Compound & Symmetry & Functional & Remark & Result \\
\hline
amorphous gallium-germanium-selenium (19 at.% Ga, 39 at.% Ge and 42 at.% Se) & - & ML-r2SCAN+rVV10 & a learned potential made the glass & average CN 3 \\
bismuth tantalum sulfide (Bi$_2$Ta$_3$S$_6$) & R32 & ML-r2SCAN & - & imaginary dielectric function ε$_2$ (interband only) at 5 eV 10 \\